ML estimates

formula  space group  functional  predicted Eg [eV]
NaGa3SnP4  C2/c  ML-evGW0  1.59
MgSnSe2  Cm  ML-GW (G₀W₀@HSE06)  1.35
Ac2GeS  R-3m  ML-DFT-HSE06  0.00
Na2YWO4(PO4)  Ibca  ML-GW (G₀W₀@r2SCAN)  7.95